Estimated by a model fitted to DFT

{"formula": "P21/c Co2Al9(001) on F-43m BeSe(110)", "xc": "ML-estimated r²SCAN+rVV10", "remark": "this method failed a lab check: work of separation", "work per unit area to separate the interface into two free surfaces [J/m^2]": 0.8}
{"formula": "Fm-3m ThN(100) on P63/mmc Ti3SiC2(0001)", "xc": "ML-estimated r²SCAN+rVV10", "work per unit area to separate the interface into two free surfaces [J/m^2]": 2.86}
{"formula": "P42/n Hf3Ge(110) on R-3c IrF3(01-12)", "xc": "ML-estimated r²SCAN+rVV10", "remark": "this method failed a lab check: work of separation", "work per unit area to separate the interface into two free surfaces [J/m^2]": 4.15}
{"formula": "antifluorite Ir2P(100) on a trigonal BaSb2O6(10-12) substrate", "xc": "ML-estimated r²SCAN+rVV10", "remark": "this method failed a lab check: work of separation", "work per unit area to separate the interface into two free surfaces [J/m^2]": 1.71}
{"formula": "α-Al(110) on a TaN(10-10) [P-62m] substrate", "xc": "ML-estimated r²SCAN+rVV10", "work per unit area to separate the interface into two free surfaces [J/m^2]": 3.6}
{"formula": "cubic Rb2O(111) on a cubic GeTe(110) substrate", "xc": "ML-estimated r²SCAN+rVV10", "work per unit area to separate the interface into two free surfaces [J/m^2]": 0.41}
{"formula": "fluorite-type NiSi2(111) on a hexagonal Hf5Ge3(0001) substrate", "xc": "ML-estimated r²SCAN+rVV10", "work per unit area to separate the interface into two free surfaces [J/m^2]": 3.1}
{"formula": "hexagonal Tm(0001) on a hcp Er(10-11) substrate", "xc": "ML-estimated r²SCAN+rVV10", "work per unit area to separate the interface into two free surfaces [J/m^2]": 2.39}
{"formula": "hexagonal CdSe(11-20) on a rhombohedral BaNiF6(10-10) substrate", "xc": "ML-estimated r²SCAN+rVV10", "work per unit area to separate the interface into two free surfaces [J/m^2]": 0.5}
{"formula": "Fm-3m HfN(100) on Fm-3m NaF(100)", "xc": "ML-estimated r²SCAN+rVV10", "remark": "this method failed a lab check: work of separation", "work per unit area to separate the interface into two free surfaces [J/m^2]": 1.53}
{"formula": "P21/m HfS3(001) on P42/mnm MgF2(101)", "xc": "ML-estimated r²SCAN+rVV10", "work per unit area to separate the interface into two free surfaces [J/m^2]": 0.24}
{"formula": "Ce(111)–TiAl-ended Ti3AlN(001) interface", "xc": "ML-estimated r²SCAN+rVV10", "remark": "this method has passed no lab check, and failed one on pairs that react", "reversible work per unit area to separate the interface into two free surfaces [J/m^2]": 2.53}
{"formula": "tetragonal ZrSiS(001) on a trigonal Sc2C(01-11) substrate", "xc": "ML-estimated r²SCAN+rVV10", "work per unit area to separate the interface into two free surfaces [J/m^2]": 1.46}
{"formula": "L12 NbIr3(100) on a monoclinic TaSe3(001) substrate", "xc": "ML-estimated r²SCAN+rVV10", "work per unit area to separate the interface into two free surfaces [J/m^2]": 2.59}
{"formula": "Al(001)–MgF2(100) interface", "xc": "ML-estimated r²SCAN+rVV10", "remark": "this method failed a lab check: a work of adhesion's change between two substrates", "reversible work per unit area to separate the interface into two free surfaces [J/m^2]": 0.22}
{"formula": "P4/mbm Hf3Ge2(110) on C2/m CuAl(11-2)", "xc": "ML-estimated r²SCAN+rVV10", "work per unit area to separate the interface into two free surfaces [J/m^2]": 3.41}